Estimates, from a fitted model

Columns: ML-estimated formation enthalpy [eV per atom]; ML-estimated shear modulus [gigapascals]; ML-estimated bulk modulus [GPa]
Rb2TlF3 = -2.4 10.6 24
Li3 S4 = -1.0 14.4 28
Ce1 H4 Na1 (#174) = -0.55 24.3 36
Al2 Mn3 S12 Si3 = -1.1 30.0 56
Al2 Cd1 Cu1 (#63) = -0.09 40.6 90
Cu1 Li1 S1 = -0.9 38.3 66
Co1 Cr1 S7 Y3 = -1.7 38.2 77
Mo3 Na2 O13 S1 = -1.9 18.7 38
Pd4Zn = -0.30 54 170
Nb2 Si1 = -0.61 115 190
Se3 Y2 = -2.1 25.8 55
V0.95Mg0.05N = -1.2 146 270
Li2NaGdCl6 = -2.3 12.6 28
As7 Te10 (#155) = -0.06 18.9 34
Br2 Eu1 = -2.4 12.5 29
Mo2 Na2 O7 = -2.1 22.8 42